# Approximate values from a learned model for possibly hypothetical materials

| compound | symmetry | case | theory | result |
|---|---|---|---|---|
| C3H6ClLiN2 | P2_1/c | - | ML-r²SCAN | Eg (r2SCAN, no SOC) 5.35 eV |
| MgTiSeO6 | P-31c | - | ML-r2SCAN with spin–orbit coupling | conduction-band spin-splitting coefficient α 0.0000 eV Å |
| lithium telluride (Li2Te) | Fm-3m | - | ML-r²SCAN | largest frequency gap in the phonon band structure 81 1/cm |
| Ca2MgAl5 intermetallic | I4/mmm | - | ML-r²SCAN | elastic constant C11 109 GPa |
| Rb4H2BrF | P2/m | - | ML-r2SCAN+rVV10 shifted to the HSE06 gap | photon energy at which the direct absorption coefficient reaches 10 μm⁻¹ 5.12 eV |
| francium potassium lithium hydride (Fr3K2LiH6) | P-3m1 | - | ML-r2SCAN+rVV10 shifted to the HSE06 gap | refractive index extrapolated to infinite wavelength 1.76 |
| Hf7As2P2 | Imm2 | - | ML-r²SCAN | DOS at the Fermi level 0.495 per eV per atom |
| MoMg5 intermetallic | R-3c | - | ML-r²SCAN | solar-weighted absorptance of an optically thick sample 43.2 % |
| YPO4 | I41/amd | at 300 K | ML-r²SCAN | lattice thermal conductivity at a crystallite size of 100 nm 10.4 W m-1 K-1 |
| Ge4Se7O | Ima2 | - | ML-r2SCAN+rVV10 | predicted minimum vertical gap between the valence and conduction bands 1.79 eV |
| Sr2InSbS6 | Fm-3m | - | ML-r2SCAN shifted to the HSE06 gap | direct optical absorption coefficient α at λ = 589 nm 8.4 per μm |
| TaTiCu3 intermetallic | Cmcm | - | ML-r²SCAN | ρ·λ 15.7 ×10⁻¹⁶ Ω m² |
| RbKAgSeCl | Cmc2_1 | - | ML-r2SCAN+rVV10 | cohesive energy with SOC 3.08 eV atom⁻¹ |
| TeSe2Cl12 | Fdd2 | - | ML-r2SCAN+rVV10 shifted to the HSE06 gap | birefringence at a wavelength of 589 nm 0.092 |
| Ag2ZnGeTe4 | I-4 | - | ML-r2SCAN with spin–orbit coupling | conduction-band spin-splitting coefficient α 0.2504 eV Å |
| CsY3Nb2 | Pnma | - | ML-r²SCAN | fraction of daylight transmitted by a 10-nm-thick film 26.6 % |
| K6MgBe2Cd16Te22 | P1 | - | ML-r2SCAN+rVV10 | predicted smallest same-k valence-to-conduction gap with SOC 1.40 eV |
| BaRh2In intermetallic | R-3m | - | ML-r²SCAN | unscreened Drude plasma energy 3.66 eV |
| Ca4P2Se | I-42d | - | ML-r2SCAN+rVV10 and r2SCAN | largest shear component of the piezoelectric strain tensor 14.7 pC/N |
| Ba2Al9Co3Ir4 intermetallic | P6_3/mmc | - | ML-r²SCAN | volume-normalized absorption cross section of a small nanosphere in water (400–700 nm) 18.3 μm²/μm³ |
| cesium ytterbium oxide (CsYbO2) | P6_3/mmc | at 300 kelvin | ML-r2SCAN+rVV10 | isochoric volumetric heat capacity 2.07 MJ/(m³ K) |
| SeIr2 | Immm | - | ML-r²SCAN | −ε1/ε2 at 633 nm 0.05 |
| CaMgNi2Pt4 intermetallic | Amm2 | - | ML-r²SCAN | lowest plasmon energy ħω_pl 13.2 eV |
| FrCsRb4Zn4F14 | I4/mmm | - | ML-r²SCAN | heat of formation with spin-orbit effects included -2.81 eV atom⁻¹ |
| barium palladium ruthenium silicide (Ba2PdRuSi2) | P-4m2 | - | ML-r2SCAN+rVV10 | spin polarisation at the Fermi level 4 % |
| sodium tin oxide (Na2Sn4O9) | C2/m | - | ML-HSE06 | electronic polarizability 20.8 Å³ per formula unit |
| lanthanum ruthenium copper boride (La2Ru5CuB2) | P4/mbm | - | ML-r²SCAN | lowest plasmon energy ħω_pl 12.9 eV |
| palladium iridium arsenide (Pd2IrAs) | I-4m2 | - | ML-r²SCAN | reflectivity (550 nm) 56.4 % |
| Mg2Pt3Au2 intermetallic | C2/m | - | ML-r²SCAN | elastic constant C33 210 GPa |
| Ba3Ag2Zn | Pnma | - | ML-r²SCAN | resistivity–mean free path product along the worst axis 53 ×10⁻¹⁶ Ω m² |
| magnesium mercury beryllium selenide (MgHg2Be2Se5) | I-4m2 | - | ML-r2SCAN+rVV10 | universal anisotropy index (5G_V/GR + KV/KR − 6) 0.88 |
| Y4Ru2Cu | R-3m | - | ML-r²SCAN | lowest principal unscreened plasma frequency 3.17 eV |